Estimated by a model fitted to DFT

{"formula": "monoclinic HfO2", "case": "C on O's site next to W on Hf's site", "xc": "ML-predicted HSE06", "remark": "shallow levels aren't counted", "ε(+6/+4) referenced to the valence band edge [eV]": 2.02}